Calculated results with some random noise added

wurtzite gallium(III) nitride, H_i-Si_Ga associate by approximate HSE06 -> Eb (energy cost of separating the pair) for Si_Ga^• + H_i^• ⇌ (Si_Ga-H_i)^•• -0.65 eV
romarchite (stannous oxide), H_i-Na_Sn associate by approximate HSE06 (remark: at or just beyond a band edge in HSE06) -> (0/2−) CTL below the CBM -0.23 eV